Estimated by a model fitted to DFT

Q: What does estimated r²SCAN+rVV10 give for InGaZnO$_4$(11$\bar{2}$0) covered by InVO$_4$(010)?
A: The work of separation is 0.7 J/m².

Task: estimate the estimated r²SCAN+rVV10 result for P-6m2 MoC(10-10) on R-3m TlBiS2(0001) (remark: this method failed a lab check: work of separation).
Answer: work of separation 0.69 J/m²

Task: estimate the estimated r²SCAN+rVV10 result for Zn$_2$V$_2$O$_7$(110) covered by La$_3$TaO$_7$(110).
Answer: work of separation 1.39 J/m²

Q: What does estimated r²SCAN+rVV10 give for I4/mmm WSi2(001) on Pm-3m LaPb3(110)?
A: The work of separation is 1.93 J/m².

Q: What does estimated r²SCAN+rVV10 give for Y$_2$C(0001) covered by HfB$_2$(10$\bar{1}$1)?
A: The work of separation is 2.76 J/m².

Task: estimate the estimated r²SCAN+rVV10 result for Cu$_2$SnTe$_3$(010) covered by Ni$_3$Ge(111).
Answer: work of separation 1.56 J/m²

Task: estimate the estimated r²SCAN+rVV10 result for Al(001) on IrO2(110) (rutile structure) (remark: this method has passed no lab check, and failed one on pairs that react).
Answer: work of separation 3.86 J/m²

Task: estimate the estimated r²SCAN+rVV10 result for YB$_6$(111) covered by ThSe(100).
Answer: work of separation 1.52 J/m²

Q: What does estimated r²SCAN+rVV10 give for Pm-3m NdCd(111) on P4mm BaTiO3(100) (remark: this method failed a lab check: work of separation)?
A: The work of separation is 2.48 J/m².

Task: estimate the estimated r²SCAN+rVV10 result for LiI(100) covered by TiAl(110) (remark: this method failed a lab check: work of separation).
Answer: work of separation 0.39 J/m²

Q: What does estimated r²SCAN+rVV10 give for Co$_2$Al$_9$(101) covered by WB$_2$(0001)?
A: The work of separation is 4.8 J/m².

Q: What does estimated r²SCAN+rVV10 give for F-43m GaSb(110) on Fd-3m Bi2Sn2O7(110)?
A: The work of separation is 0.6 J/m².